Surrogate-model predictions for known or invented materials.

formula; symmetry; theory; estimated band gap [eV]
IrO(Te2O5)(TeO3); P1; ML-HSE; 1.04
Ba4InP4; P42/nmc; ML-HSE; 0.00
CsSrZnNb2N5; Cc; ML-HSE; 3.23
N2TeSe2; C2/m; ML-HSE06+D3; 1.01
CaPtV2O8; P-3m1; ML-DD-r2SCANH with spin-orbit coupling; 4.21
Pb2GeO6; Cmmm; ML-HSE; 0.38
TiV2In4Cl6F6; P1; ML-HSE; 2.05
Cd3CaSe4; P-43m; ML-DD-RSH-CAM with spin-orbit coupling; 2.73
Mo2RuPd; I4/mmm; ML-HSE; 0.00
Li2Zn3H8; P4332; ML-HSE; 4.42
Cd4TeSe3; Fdd2; ML-HSEsol; 1.36
La4SnN3; P63/mmc; ML-HSE; 0.00
Si3Bi4Pb4S16; P-62m; ML-DD-r2SCANH with spin-orbit coupling; 1.90
Na2CuScF6; P21/c; ML-HSE; 3.89
K3SeS2; P-62m; ML-GW (G₀W₀@HSE06); 3.46
Rb2Li2USe4; C2/m; ML-HSE; 2.40
Li18Ta17ReO36; Amm2; ML-HSE; 1.87
Cr2GeO5; I41/amd; an ML model of an optimally tuned hybrid with spin-orbit coupling; 4.65
LiBiMg7Sn3O16; P2; ML-HSE; 3.56
Zn2CdSeS2; Cmc21; ML-HSEsol; 2.62
RbCr2RhS8; C2/m; ML-HSE; 0.88
Na3AmCl6; R3; ML-HSE; 3.16
MnLa2BiSe5; Pmma; ML-HSE; 0.18
BaYRu2Si2; P4mm; ML-HSE; 0.00